Rough figures, taken from calculations and perturbed at random.

Method: approximate r2SCAN+rVV10 with HSE06 band edges; property: ΔEc (top layer relative to the bottom layer); structure: a bilayer with HfNI on top of HfNCl; value: about -0.02 eV.
Based on approximate r2SCAN+rVV10 with HSE06 band edges, the ΔEc (top layer relative to the bottom layer) for PtTe2 on HfSeS (remark: unreliable, as it has next to no gap) is estimated at about 0.92 eV.
Question: For a bilayer with WSi₂N₄ on top of TiNBr (remark: unreliable, as it has next to no gap), what is the ΔEc (top layer relative to the bottom layer) in approximate r2SCAN+rVV10 with HSE06 band edges? Answer: about 1.99 eV.
For a system consisting of a bilayer with YOI on top of Mo₀.₂₅W₀.₇₅Se₂, the approximate r2SCAN+rVV10 with HSE06 band edges ΔEc (top layer relative to the bottom layer) is about 1.1 eV.
The table lists the approximate r2SCAN+rVV10 with HSE06 band edges ΔEc (top layer relative to the bottom layer) for a bilayer with Ca(OH)₂ on top of HfSeS as about 3.89 eV.
Note on a bilayer with HfSe₃ on top of PbI₂: ΔEc (top layer relative to the bottom layer) with approximate r2SCAN+rVV10 with HSE06 band edges is -0.46 eV.
For a bilayer with MoTe₂ on top of GeH, the approximate r2SCAN+rVV10 with HSE06 band edges ΔEc (top layer relative to the bottom layer) is -1.03 eV.
